Surrogate-model predictions for real and hypothetical materials (not calculations):

| Compound | Method | Remark | Static dielectric constant |
|---|---|---|---|
| non-crystalline Ti₂₄.₄Nb₇.₇O₆₇.₉ | ML-r2SCAN meta-GGA | a learned potential made the glass | 31 |
| non-crystalline In₁₅.₉Ge₁₁Ga₁₁O₆₂.₂ | ML-r2SCAN meta-GGA | a learned potential made the glass | 12 |
| non-crystalline Ge₁₉.₁Ta₁₂.₂O₆₈.₇ | ML-r2SCAN meta-GGA | a learned potential made the glass | 10 |
| amorphous Si62C38 at 2.537 g/cm³ | ML-r2SCAN meta-GGA | a learned potential made the glass | 16 |
| amorphous Sn54Zn18In16Si12 oxide | ML-r2SCAN meta-GGA | a learned potential made the glass | 14 |
| non-crystalline In₁₇Sn₁₂.₇Zr₆.₅O₆₃.₈ | ML-r2SCAN meta-GGA | a learned potential made the glass | 17 |
| non-crystalline Si₂₉.₁Al₃.₁Y₂.₁O₆₅.₈ | ML-r2SCAN meta-GGA | a learned potential made the glass | 4.6 |
| non-crystalline Al₃₂.₃La₉Si₃.₆O₂₇.₆N₂₇.₆ | ML-r2SCAN meta-GGA | a learned potential made the glass | 14 |
| non-crystalline Al₂₀.₈Y₁₀Si₇.₇O₆₁.₅ | ML-r2SCAN meta-GGA | a learned potential made the glass | 10 |
| non-crystalline Ti₂₄.₃Zr₉O₆₆.₇ | ML-r2SCAN meta-GGA | a learned potential made the glass | 29 |
| non-crystalline In₃₄.₄W₂.₇Sn₁.₁O₆₁.₈ | ML-r2SCAN meta-GGA | a learned potential made the glass | 17 |
| amorphous Ti55Si28Y17 oxide | ML-r2SCAN meta-GGA | a learned potential made the glass | 17 |
| non-crystalline Zr₁₈.₇W₁₁O₇₀.₃ | ML-r2SCAN meta-GGA | a learned potential made the glass | 17 |
| amorphous La66Zr27Hf7 oxide | ML-r2SCAN meta-GGA | a learned potential made the glass | 25 |
| non-crystalline Y₂₂.₃Ti₁₁.₃La₄.₂O₆₂.₃ | ML-r2SCAN meta-GGA | a learned potential made the glass | 21 |
| non-crystalline Si₂₃.₃Zr₁₄.₉O₃₂.₁N₂₉.₆ | ML-r2SCAN meta-GGA | a learned potential made the glass | 13 |